ML estimates.

Formula & Space group & Functional & Result \\
\hline
Ti6TaRe2 & C2/m & ML-DFT (r2SCAN) & lowest of the three principal unscreened plasma energies 2.8 eV \\
Li$_{2}$Ce$_{3}$Y$_{2}$Pu$_{3}$Se$_{5}$ & P2/m & ML-r2SCAN+rVV10 & incompressibility K 55 GPa \\
V3Mo3Si2 & R32 & ML-DFT (r2SCAN) & V/N 14 Å³/atom \\
K2TlAlO3 & Cmme & ML-DFT (r2SCAN) & θ$_{D}$ (from mean phonon frequency) 532 K \\